Estimates, from a fitted model

Table. ML-estimated Young modulus [GPa].
Co3.5Ge0.5N0.86 = 200
Ce₂CuNi₈ = 160
Nb5Si2.45Au0.55 = 280
SrCoB₂O₅ = 100
Cu6Pb5 = 66
Sc₅Sn = 90
Ni₀.₉₅Co₀.₀₅ = 220
W₂InC = 240
Y₂NiC₂ = 150
V₂.₇₁Co₀.₂₉Si = 260
Ti₂BS = 270
Mn₅Ge₂ = 140
La₂TiS₄(CN₂) = 66
GdGe₀.₇₃Au₁.₂₇ = 100
Ti2Sc3 = 80
MoNbNi = 250
Ti₀.₂₉W₀.₇₁C = 523
Hf₀.₇Zr₀.₃O₂ (No. 14) = 260
Ta₅GeTe₂ = 130
TlV₂N = 150
Ta0.08V0.92C = 460
PdGa2 = 74
Ta₀.₉₈Ti₀.₉₈V₀.₀₄C₁.₉₆N₀.₀₄ = 514
Zr0.91Ti0.09C = 400